Estimates, from a fitted model

# ML-estimated formation enthalpy [eV/atom]; ML-estimated volume per atom [Å³]
radium chloride, -2.93 32.0
OPo, -0.71 19.02
Rb2US4, -1.57 30.0
Cs2.8Rb1.2U5Se17, -1.33 30.7
Ge3Th5, -0.77 26.9
U0.2Ti2.8O6, -3.30 10.95
Br2Po, -0.45 34.0
Pu3Ir, -0.53 24.1
K2ThCl6 (space group No. 189), -2.45 28.4
U0.1La0.9CoS2.968, -1.51 19.72
CaN2Th, -1.66 16.84
ThAlNi2, -0.57 17.36
SmAm4Te5, -1.67 31.1
Np3Al11 (space group Immm), -0.32 18.93
Ba3Pu3WO11, -3.27 15.99
CsNbTe6U, -0.78 34.7
ThTi2Se6 (space group C2/m), -1.43 23.8
Th2FeTe, -0.79 26.2
UTl3Co3Cu3Ni2, 0.01 14.92
Cs2LiPuCl6, -2.38 30.0
Cs11Tb3UF26, -3.51 22.3
V0.96Ru0.25Th2, -0.12 25.1
Pu2S3, -2.14 22.2